Estimates for ideal, clean interfaces

Cmmm BiTi8O7(010) on P-6m2 NbN(10-11) by surrogate r2SCAN+rVV10 → separation work 2.96 J/m2